# Surrogate-model predictions for materials that may not exist (not simulated directly)

| Formula | Theory | Areal energy density of the interface [J m⁻²] |
|---|---|---|
| interface between TiC and AlGaAs2(001) | ML-r²SCAN | 0.78 |
| Mo2B on InP(001) | ML-r²SCAN | 1.03 |
| interface between V3Sn and Si(111) | ML-r²SCAN | 0.19 |
| Nb3Ga on InGaP2(001) | ML-r²SCAN | -0.10 |
| interface between CoSi2 and Cd2SeTe(001) | ML-r²SCAN | 1.58 |
| interface between WB and ZnO(000-1) | ML-r²SCAN | 1.24 |
| ErS on SiGe(001) | ML-r²SCAN | 0.55 |
| Y3Au2 on AlGaAs2(110) | ML-r²SCAN | -1.00 |
| interface between WGe2 and InGaP2(001) | ML-r²SCAN | 1.15 |
| interface between FeGe and Si(111), with interfacial N | ML-r²SCAN | 0.69 |
| YIn3 on diamond(001) | ML-r²SCAN | 4.01 |
| interface between PdCu3 and CdTe(001) | ML-r²SCAN | 0.77 |
| interface between RhGa and AlN(000-1) | ML-r²SCAN | 2.19 |
| interface between TaPd3 and GaN(10-10) | ML-r²SCAN | 1.38 |
| interface between LaZn5 and AlN(000-1) | ML-r²SCAN | 1.59 |
| interface between FeB4 and O-terminated diamond(001) | ML-r²SCAN | -1.57 |